# Predictions of a model fitted to DFT

Sn(OH)Cl (space group P-1); ML-r²SCAN+rVV10; formation energy: -1.22 eV/atom
AuAl2 on AlGaN2(0001); ML-r²SCAN with HSE06 band edges (remark: this method failed a lab check); ΦBn: 1.19 eV